Values estimated by a neural network for materials that may not exist

[ML-r²SCAN] orthorhombic RuFGaAl in No. 47: elastic constant C13 = 78 GPa
[ML-r²SCAN] Sc3ReNi2P in P3: elastic constant C13 = 94 GPa
[ML-r²SCAN] tetragonal AgFe₂Y₃ in No. 123: elastic constant C13 = 45 GPa
[ML-r²SCAN] V5Ga12Co2Os5 in P4/mmm: elastic constant C13 = 150 GPa
[ML-r²SCAN] tetragonal Sn₂Ni₂Nd in No. 129: elastic constant C13 = 95 GPa
[ML-r²SCAN] orthorhombic ZnRu₃Sc₂ in No. 65: elastic constant C13 = 125 GPa
[ML-r²SCAN+rVV10] K2SnS2 in P21/c: elastic constant C13 = 12 GPa
[ML-r²SCAN] rhombohedral Hf₆BaN₉ in No. 148: elastic constant C13 = 71 GPa
[ML-r²SCAN] tetragonal Au₁₈Pd₇Ag₅ in No. 107: elastic constant C13 = 138 GPa
[ML-r²SCAN] rhombohedral BiLi₂Cs₂Se₂ in No. 166: elastic constant C13 = 10 GPa
[ML-r²SCAN] tetragonal CuRh₂Zr in No. 123: elastic constant C13 = 164 GPa
[ML-r²SCAN] Sc2TiMn2Ni4Ge5 in P4/nmm: elastic constant C13 = 85 GPa